crystal	symmetry	functional	remark	result
amorphous Sb21Ga13S66	-	ML-r2SCAN+rVV10	a learned potential made the glass	formation energy -0.3 eV atom⁻¹
Be in Ir at 800 K	-	ML-DFT (r2SCAN)	-	Gibbs free energy of grain boundary segregation -0.7 eV
a-Y0.6Be0.4O1.3 on top of 4H-SiC	-	ML-r2SCAN with hybrid band edges	a learned potential made the glass; this method failed a lab check	conduction band discontinuity (Y0.6Be0.4O1.3 relative to 4H-SiC) 0.6 eV
La2MnRuO6	P21/c	ML-r2SCAN+U	without LO-TO splitting	ω_max(Γ) 632 cm⁻¹